Estimates, from a fitted model

For each compound: ML-estimated energy gap [eV]; ML-estimated total thermal conductivity [W/(cm K)]
BiBS3: 1.8, 0.0112
Zn2Al2O5: 5.2, 0.096
Bi0.2Ir0.8MnVO5: 1.5, 0.0287
Cd0.7Zn0.3Te: 1.7, 0.0257
SrBa3Ru4O12: 0.23, 0.0159
Nd0.7In0.3VO4: 3.0, 0.0315
Rb1.92Cs0.08TeCl6: 2.5, 0.0057
OsNCl [P4/nmm, No. 129]: 1.7, 0.121
CuAs15: 0.8, 0.0357
Cu2ZnSn0.15Si0.85S4: 2.6, 0.0210
ZnTe0.94S0.06: 2.2, 0.061
Li2Cd3(CO3)4: 5.1, 0.0248
Ag0.94Li0.06ZnInSe3: 1.6, 0.0088
S0.3Te0.7: 1.0, 0.0140
LiO2P: 6.3, 0.0428
Ca5Al2Ge2S12: 3.3, 0.0129
LiAs(PSe3)2: 1.9, 0.0128
Na0.475Rb0.025GePb1.75S4: 2.1, 0.0061
Cu2P3I: 1.7, 0.0228
Lu5Sb3P2O20: 5.0, 0.0466
Er2MnC2.4O1.6: 0.9, 0.0491
CsPbCl1.13Br1.87: 2.5, 0.00331
Zn0.12Hg0.88Se: 0.49, 0.0079
NaBa2LaBr2O3: 4.9, 0.0110
RbY2Ag3O5: 3.1, 0.0232
Na0.1Li1.9S: 4.3, 0.061
AgSe3I13: 1.1, 0.00421
K3Li2Zn2P3: 1.8, 0.0210
Sm2SiAs2O10: 5.3, 0.0330
K3TmV2S8: 1.7, 0.0108
Er3Cr(SSe)3: 1.0, 0.0115
CsLaZnS3: 3.5, 0.0092